## hexagonal BiLi₂Cs (P6₃/mmc, No. 194), (202̄1) facet
ML-r2SCAN results
surface energy: 0.31 J/m2

## Pnnm Pd2B(101) on P21/c Ba2Bi2O5(100)
ML-r2SCAN+rVV10 with HSE06 band edges results
remark: this method failed a lab check
electron barrier: 0.97 eV